Compound; Symmetry; Functional; G-modulus [GPa]
cubic AlSc3; #221; ML-r²SCAN; 46.9
Mg3V2Cu6O11; P1; ML-r²SCAN; 37.2
trigonal C8MgZr15; #156; ML-r²SCAN; 53
Mg2InGa6; Immm; ML-r²SCAN; 23.7